Machine-learning estimates, not calculations

HfZrO4 (space group Pc), Si_Hf-Co_i pair, an ordered alloy / ML-estimated HSE06 / binding energy (positive if they attract) (Si_Hf(0) + Co_i(+3) → Si_Hf–Co_i(+3)): 1.41 eV
wurtzite ZnO (space group P63mc), complex of P on the Zn site and Sc at a Zn site / ML-predicted HSE06 / stabilization energy of the pair in P_Zn(+3) + Sc_Zn(+1) → P_Zn–Sc_Zn(+4): -1.24 eV
GeO2 (space group P3121), Ag atom at an interstitial site in the 0 charge state, α-quartz / surrogate r2SCAN / long-range migration barrier: 0.21 eV
cuprite Cu2O, C on Cu's site next to W on Cu's site / estimated HSE06 / binding energy (positive if they attract) (C_Cu(0) + W_Cu(+1) → C_Cu–W_Cu(+1)): 0.43 eV
zinc-blende SiGe, As_Si substitution paired with gold in place of one silicon atom, an ordered alloy / ML-predicted HSE06 (remark: shallow levels aren't counted) / 0/-1 level below the conduction band minimum: 0.47 eV
monoclinic HfO2 (space group P21/c), Mn interstitial in the first coordination shell of the Cr interstitial / ML-predicted HSE06 (remark: shallow levels aren't counted) / energy of the +7/+6 transition above the valence band top: 1.05 eV
diamond, N on C's site next to Pd on C's site / ML-predicted HSE06 (remark: shallow levels aren't counted) / transition level below conduction band (+1/0): 3.67 eV
ZrO2 (space group P42/nmc), migration of interstitial Au, tetragonal, charge +1 / ML-estimated r2SCAN / kinetic barrier to long-range diffusion: 1.08 eV
rhombohedral LaAlO3, Ca on La's site next to Se on O's site / estimated HSE06 (remark: shallow levels aren't counted) / position of the +3/+1 level above the VBM: 0.9 eV
Si2N2O (space group Cmc21), As occupying one Si site and one Li atom in an interstitial position on neighbouring sites / estimated HSE06 (remark: shallow levels aren't counted) / transition level above valence band (0/-2): 5.18 eV
anatase TiO2, La replacing a Ti atom paired with Y at a Ti site / ML-HSE06 (remark: shallow levels aren't counted) / ε(+1/0) referenced to the valence band edge: 0.86 eV
zinc-blende ZnSe, S(i), q = -2 / estimated r2SCAN / energy barrier for diffusion (excluding formation): 1.1 eV
diamond-cubic Ge, Ga_Ge substitutional defect as a nearest neighbour of a single Se atom replacing Ge / surrogate HSE06 / neutral complex dissociation energy: 1.69 eV
GaP (space group F-43m), interstitial Ca diffusion, zinc-blende, charge +2 / surrogate HSE06 / energy barrier for diffusion (excluding formation): 1.42 eV
β-Ga2O3, N_i defect paired with a vacancy on the Ga sublattice at nearest-neighbour distance / ML-predicted HSE06 / binding energy with pair and constituents neutral: 4.52 eV
rock-salt TaC, Au(Ta) diffusing via V(Ta) / ML-estimated r2SCAN / diffusion barrier: 4.63 eV
hafnon (HfSiO4), complex of Cd in place of one Hf atom and a K_i interstitial / surrogate HSE06 / pair binding energy at total charge 0: 1.02 eV
wurtzite GaN, single Cl atom replacing N paired with Zr occupying one Ga site at nearest-neighbour distance / surrogate HSE06 / binding energy (positive if they attract) (Fermi level at mid-gap): -1.06 eV
CuAu-I ordered InGaAs2 (space group P-4m2), complex of a cadmium atom occupying an indium site and a Cl_i interstitial, an ordered alloy / ML-HSE06 / neutral-state association energy: 1.02 eV
4H-SiC, interstitial O atom directly beside an extra Li atom between lattice sites / ML-estimated HSE06 / fixed-charge binding energy for Li_i(+1) + O_i(-2) → Li_i–O_i(-1): 1.77 eV
cubic BN, Ba on B's site next to a vacancy of B / surrogate HSE06 / Fermi-level-dependent binding energy at the conduction band's bottom: 0.25 eV
AlN (space group P63mc), interstitially diffusing B in charge state +1, wurtzite / surrogate r2SCAN / migration barrier: 1.15 eV
InGaZnO4 (space group P2/m), Sn_In-Zr_In complex, an ordered alloy / ML-predicted HSE06 / binding energy (positive if they attract) (Fermi level at the valence band's top): -0.27 eV
bixbyite In2O3 (space group Ia-3), first-neighbour pair formed by C occupying one In site and an interstitial Ni atom / ML-HSE06 (remark: shallow levels aren't counted) / ε(+3/+2) referenced to the valence band edge: 1.69 eV
alpha-quartz SiO$_{2}$ (space group P3$_{2}$21), nitrogen substitutional on oxygen complexed with vanadium at an interstitial site / ML-predicted HSE06 hybrid DFT / binding energy (positive if they attract) (N_O(0) + vanadium_i(+2) → N_O–vanadium_i(+2)): 1.2 eV
theta-Al2O3, one Cl atom in an interstitial position in the first coordination shell of a single C interstitial / estimated HSE06 (remark: shallow levels aren't counted) / thermodynamic 0/-1 level above the valence band: 4.17 eV
rutile SnO2 (space group P42/mnm), W substituting for Sn and In on the Sn sublattice side by side / surrogate HSE06 (remark: shallow levels aren't counted) / +1/0 charge-state transition energy above the VBM: 2.71 eV
silicon, Na_Si-V_Si complex / estimated HSE06 / binding energy (positive if they attract) (between neutral defects): 3.21 eV
hexagonal La2O3 (space group P-3m1), Ni replacing a La atom paired with a N interstitial / ML-HSE06 / neutral complex dissociation energy: 2.35 eV
antiferrodistortive SrTiO3, Be_Sr-Mg_Ti pair / surrogate HSE06 / binding energy with pair and constituents neutral: 0.54 eV
bixbyite Y2O3, W on Y's site next to interstitial K / ML-predicted HSE06 / pair binding energy for a Fermi level at mid-gap: -0.06 eV
LiTaO3 (space group R3c), +3 state of interstitially diffusing Br, rhombohedral / ML-estimated r2SCAN / migration energy: 1.92 eV